# Neural-network predictions

ML-r2SCAN with HSE06 band edges predicts that the N vacancy (V_N) in SrGe2N2 in P42mc, #105 (optimal growth conditions for forming the defect) (remark: further charges may be stable) has a ΔHf (EF = E_VBM + Eg/2) of 1.29 eV.

ML-r2SCAN predicts that a (110) slab of ZrMoY4 intermetallic in F-43m, #216 has a surface formation energy of 1.14 J/m².

ML-r2SCAN+rVV10 with HSE06 band edges predicts that P4/nmm TaMoN(001) on Ia-3 In2O3(100) (remark: this method failed a lab check) has an n-type Schottky barrier of -0.36 eV.

ML-r2SCAN predicts that K3Sc7Bi2Te15 in P21/c has a clamped-ion dielectric permittivity ε(∞) of 9.8.

ML-r2SCAN+rVV10 gives the neutral Tm vacancy (V_Tm) in Tm2Se18S3 in P4mm, #99 (Tm-rich) a formation energy E_f of 7.35 eV.

ML-r2SCAN predicts that SrHf2TaTi7N11 in R3m has an E_f of -1.78 eV atom⁻¹.

ML-HSE06 predicts that a (10-11) slab of RbNdTe2 (rubidium neodymium telluride) in R-3m, #166 (from the bulk band edges) (remark: 4f levels left out) has an ionisation energy of 4.48 eV.

ML-r2SCAN with HSE06's shift predicts that amorphous Ga31Ge11Se58 (remark: a learned potential made the glass; this method failed a lab check) has an estimated Tauc gap energy ET of 1.63 eV.

an ML model of a dielectric-dependent hybrid + SOC gives AgNbO3/BaxSr1−xTiO3 (x = 0.5), (001) orientation, at the in-plane lattice constant of SrTiO3 (remark: this method failed a lab check) a VBO (AgNbO3 relative to Ba0.5Sr0.5TiO3) of 0.56 eV.

ML-HSE06 predicts that Sc3Fe6NiIr4O22 in P-1 has an estimated energy band gap of 0.71 eV.

ML-r2SCAN gives a (102) slab of TbZnAsSe in P4/nmm, #129 a vacuum work function of 4.06 eV.

ML-HSE06 predicts that Si on Ga's site in Bi3Ga5S12 in Ia-3d (remark: further charges may be stable) has an E(+/0) - E_VBM of 2.53 eV.